At the ML-r²SCAN+rVV10 level, NiSi2(111)/1L-PdSe2 shows a work of separation without relaxation of 1.84 J/m^2. At the ML-r²SCAN+rVV10 level, NbN(100)/1L-MoSSe (S side down) shows a work of separation without relaxation of 1.33 J/m^2. According to ML-r²SCAN+rVV10, NiSi2(110)/1L-SnS has a work of separation without relaxation of 0.62 J/m^2. According to ML-r²SCAN+rVV10, monolayer GeSe on Sn(100) has a work of separation without relaxation of 0.52 J/m^2. According to ML-r²SCAN+rVV10, NbSe2/1L-ZrNCl has a work of separation without relaxation of 0.23 J/m^2. According to ML-r²SCAN+rVV10, NbSe2/1L-MoSSe (S side down) has a work of separation without relaxation of 0.31 J/m^2. At the ML-r²SCAN+rVV10 level, monolayer α-In2Se3 (tetrahedral In down) on NbSe2 shows a work of separation without relaxation of 0.24 J/m^2. According to ML-r²SCAN+rVV10, PdBi2/1L-h-BN has a work of separation without relaxation of 0.27 J/m^2. According to ML-r²SCAN+rVV10, Cd(0001)/1L-SnS has a work of separation without relaxation of 0.52 J/m^2. According to ML-r²SCAN+rVV10, NiSi2(110)/1L-WSSe (Se side down) has a work of separation without relaxation of 0.36 J/m^2. According to ML-r²SCAN+rVV10, W(111)/1L-InSe has a work of separation without relaxation of 4.38 J/m^2. At the ML-r²SCAN+rVV10 level, ZrSiTe/1L-ZrS3 shows a work of separation without relaxation of 0.28 J/m^2. At the ML-r²SCAN+rVV10 level, ZrSiSe/1L-ZrS3 shows a work of separation without relaxation of 0.30 J/m^2. At the ML-r²SCAN+rVV10 level, monolayer PdSe2 on Pb(111) shows a work of separation without relaxation of 0.48 J/m^2. At the ML-r²SCAN+rVV10 level, Ti2CCl2/1L-SnSe2 shows a work of separation without relaxation of 0.23 J/m^2. According to ML-r²SCAN+rVV10, Ru(10-10)/1L-MoS2 has a work of separation without relaxation of 1.84 J/m^2. At the ML-r²SCAN+rVV10 level, monolayer WSe2 on VSe2 shows a work of separation without relaxation of 0.31 J/m^2. According to ML-r²SCAN+rVV10, Ta2Se/1L-Bi2Te3 has a work of separation without relaxation of 0.30 J/m^2. According to ML-r²SCAN+rVV10, monolayer α-In2Se3 (octahedral In down) on Mg(10-10) has a work of separation without relaxation of 2.40 J/m^2. At the ML-r²SCAN+rVV10 level, Rh(111)/1L-WSi2N4 shows a work of separation without relaxation of 0.54 J/m^2. According to ML-r²SCAN+rVV10, monolayer antimonene on ZrN(100) has a work of separation without relaxation of 1.41 J/m^2. At the ML-r²SCAN+rVV10 level, Pd(111)/1L-MoSe2 shows a work of separation without relaxation of 1.32 J/m^2. At the ML-r²SCAN+rVV10 level, Os(0001)/1L-Bi2Te3 shows a work of separation without relaxation of 1.92 J/m^2. At the ML-r²SCAN+rVV10 level, Ir(111)/1L-InSe shows a work of separation without relaxation of 0.91 J/m^2.